Machine-learning estimates (not simulated directly)

When a $\mathrm{Fe_{O}}$ center in PdLa$_{2}$BaO$_{5}$ in No. 127 is calculated with ML-DD-RSH-CAM (remark: further charges may be stable), the acceptor ionization energy (-/0) is 3.41 eV.
We ran ML-r2SCAN meta-GGA on a neutral $\mathrm{V_{S}}$ center in AlLa$_{3}$S$_{6}$ in No. 141 (at the S-rich extreme) and found that its formation energy is 3.88 eV.
When the VTe$_{2}$/monolayer WSi$_{2}$N$_{4}$ contact is calculated with ML-r2SCAN+rVV10 with HSE06 band edges (remark: this method failed a lab check), the n-type SBH is 1.78 eV.
We ran ML-r2SCAN+D3 on amorphous germanium-antimony-tellurium-selenium (13 at.% Ge, 10 at.% Sb, 42 at.% Te and 35 at.% Se) (remark: a learned potential made the glass) and found that its formation energy per atom is -0.04 eV per atom.
We ran ML-r2SCAN+U on Cu2NiZrO5 in P1 and found that its shear modulus G is 57 GPa.
When the MnCr$_{2}$Se$_{4}$ homobilayer is calculated with ML-r2SCAN+rVV10 (remark: this method failed a lab check), the separation work is 0.352 J/m².
We ran ML-r2SCAN+rVV10 on the TaC(100)/monolayer PtTe$_{2}$ contact and found that its unrelaxed interfacial cleavage energy is 0.96 J/m².
We ran ML-r2SCAN meta-GGA on amorphous SiO2/HfO2 with an oxide layer of 50% Eu and 50% Ti (remark: a learned potential made the glass; this method failed a lab check; the HfO2 is largely crystalline) and found that its V$_{th}$ shift is -0.224 V.
When ScNb(PO4)2(CrO4) in Cc is calculated with ML-HSE06 hybrid DFT, the estimated energy gap is 3.19 eV.
We ran ML-HSE06 + spin-orbit coupling on the In$_{0.3125}$Ga$_{0.6875}$As/Al$_{0.6875}$Ga$_{0.3125}$Sb heterojunction, (001) orientation, at the in-plane lattice constant of InP (remark: this method failed a lab check) and found that its barrier height for electrons going from In$_{0.3125}$Ga$_{0.6875}$As to Al$_{0.6875}$Ga$_{0.3125}$Sb is 0.84 eV.
When Y(0001) on Ti-ended Ti5Si3(10−11) (Mn5Si3 structure) is calculated with ML-r2SCAN+rVV10 (remark: this method failed a lab check), the work of interfacial separation per unit area is 2.89 J/m².
When W in Al at 700 K is calculated with ML-r2SCAN meta-GGA, the Gibbs energy of GB segregation is -0.35 eV.